Approximate values from a learned model (not simulated directly).

ML-r2SCAN+rVV10 with HSE06 band edges run on Ba₂ZnSb₂ (#72), vanadium substitutional on Zn, optimal growth conditions for forming the defect (remark: further charges may be stable) finished: defect formation energy E^f for a mid-gap Fermi level = 0.69 eV